- tetragonal CoPt(001) covered by hexagonal Cr2AlC(0001), fit 4: ML-r2SCAN+rVV10 Φ(Cr2AlC) − Φ(CoPt) -0.25 eV
- P63/mmc Ti3Al(0001) on Fm-3m ScAs(100): ML-r2SCAN+rVV10 Φ(Ti3Al) − Φ(ScAs) 0.04 eV
- hexagonal Ru(0001) covered by cubic Cu3Au(111): ML-r2SCAN+rVV10 Φ(Cu3Au) − Φ(Ru) -0.14 eV
- cubic TaN(100) covered by cubic TiW(111) [bcc (111)]: ML-r2SCAN+rVV10 Φ(TiW) − Φ(TaN) 0.51 eV